Estimates for ideal, clean interfaces

ML-r²SCAN+rVV10 run on cubic Rb2PbCl6 (110) on a cubic HfO2 (110) substrate finished: work of separation (WoS) = 0.43 J/m2
ML-r²SCAN+rVV10 run on orthorhombic IrGe (011) on a cubic Li2Se (111) substrate (remark: this method failed a lab check: work of separation) finished: work of separation (WoS) = 0.86 J/m2
ML-r²SCAN+rVV10 run on orthorhombic TiSi (110) on a body-centered tetragonal In (110) substrate finished: work of separation (WoS) = 1.66 J/m2
ML-r²SCAN+rVV10 run on cubic MgPd (100) on an orthorhombic Zr3AlN (021) substrate finished: work of separation (WoS) = 4.07 J/m2
ML-r²SCAN+rVV10 run on rhombohedral NaHoS2 (10-14) on a tetragonal SnO2 (100) substrate finished: work of separation (WoS) = 0.6 J/m2
ML-r²SCAN+rVV10 run on Fm-3m AcH2(111) on Fm-3m Au(100) finished: work of separation (WoS) = 2.35 J/m2
ML-r²SCAN+rVV10 run on tetragonal InGaSb2 (001) [zincblende (100)] on a rhombohedral NaRhO2 (10-14) substrate finished: work of separation (WoS) = 1.29 J/m2
ML-r²SCAN+rVV10 run on CrB-type NiB (110) on a tetragonal Ga2AsP (001) [zincblende (100)] substrate (remark: this method failed a lab check: work of separation) finished: work of separation (WoS) = 2 J/m2
ML-r²SCAN+rVV10 run on interface between W (110) and rock salt-structured KBr (110) (remark: this method failed a lab check: a work of adhesion's change between two substrates) finished: interfacial cleavage energy = 0.58 J/m2
ML-r²SCAN+rVV10 run on rhombohedral AgInO2 (01-12) on a cubic KTaO3 (110) substrate finished: work of separation (WoS) = 1.11 J/m2
ML-r²SCAN+rVV10 run on hexagonal TaSi2 (10-10) on a cubic ScN (100) substrate (remark: this method failed a lab check: work of separation) finished: work of separation (WoS) = 2.04 J/m2
ML-r²SCAN+rVV10 run on Fm-3m ThSe(100) on Pnnm In4Se3(010) (remark: this method failed a lab check: work of separation) finished: work of separation (WoS) = 0.56 J/m2
ML-r²SCAN+rVV10 run on hexagonal TiSe (10-10) on a tetragonal V5Si3 (100) substrate finished: work of separation (WoS) = 2.66 J/m2
ML-r²SCAN+rVV10 run on rutile RuO2 (101) on a CaCu5-type ThIr5 (10-10) substrate finished: work of separation (WoS) = 3.73 J/m2
ML-r²SCAN+rVV10 run on Ti(0001) on PbF2(110) (fluorite structure) (remark: this method failed a lab check: a work of adhesion's change between two substrates) finished: interfacial cleavage energy = 2.84 J/m2
ML-r²SCAN+rVV10 run on fcc Cu (111) on a cubic PbTe (100) substrate (remark: this method failed a lab check: work of separation) finished: work of separation (WoS) = 1.35 J/m2
ML-r²SCAN+rVV10 run on hexagonal Ru (10-10) on a hexagonal ScB2 (10-11) substrate finished: work of separation (WoS) = 4.43 J/m2
ML-r²SCAN+rVV10 run on orthorhombic PtGe2 (010) on a β-Mo2N (001) substrate finished: work of separation (WoS) = 2.51 J/m2
ML-r²SCAN+rVV10 run on Cmc21 Si2N2O(010) on I-42d SiO2(101) finished: work of separation (WoS) = 3.39 J/m2
ML-r²SCAN+rVV10 run on rhombohedral CdCl2 (0001) on a trigonal CaMg2As2 (0001) substrate finished: work of separation (WoS) = 0.26 J/m2
ML-r²SCAN+rVV10 run on hexagonal NbN (10-10) on an orthorhombic AuSn4 (001) substrate finished: work of separation (WoS) = 0.86 J/m2
ML-r²SCAN+rVV10 run on tetragonal CdSnP2 (110) on a tetragonal ZnGeAs2 (101) substrate finished: work of separation (WoS) = 0.96 J/m2
ML-r²SCAN+rVV10 run on double perovskite Ca3WO6 (001) on a cubic RuS2 (100) substrate finished: work of separation (WoS) = 1.13 J/m2
ML-r²SCAN+rVV10 run on hexagonal ScTe (10-10) on a trigonal La2O2S (0001) substrate (remark: this method failed a lab check: work of separation) finished: work of separation (WoS) = 0.67 J/m2